Approximate values from a learned model for materials that may not exist (not calculations)

ML-DFT-r2SCAN gives As$_2$Ca$_6$NP (Pnma, #62) a phonon free energy at 50 K of 35 meV/atom. ML-r2SCAN + spin-orbit coupling predicts that B$_2$BaO$_6$Sn (R$\bar{3}$m, #166) has a r²SCAN energy gap with spin-orbit interaction of 4.2 eV. ML-DFT-r2SCAN predicts that Zr8C2O3 (P2/m) has a resistivity × MFP, worst axis of 35 ×10⁻¹⁶ Ω m². ML-DFT-r2SCAN gives Ag$_4$Ga$_3$Se$_{10}$Zn$_3$ (P$\bar{3}$m1, #164) a single-crystal elastic constant C11 of 84 GPa.